Estimates, from a fitted model

ML-estimated highest phonon frequency [THz]
Rh$_2$Na$_3$Br$_9$: 7.67
K3BiBr6: 5.28
CdCeSe$_2$O: 12.3
AuSO: 22.4
K$_2$LiSc$_{0.99}$Sn$_{0.01}$F$_6$: 15.5
TiSnCr: 8.07
K$_{0.9}$Cs$_{0.1}$Cl: 4.75
KCoO$_3$: 23.1